Compound & Symmetry & Method & Estimated E$_{gap}$ [eV] \\
\hline
NiGa$_2$SiAs$_4$ & #82 & ML-DD-RSH-CAM with spin-orbit coupling & 0.71 \\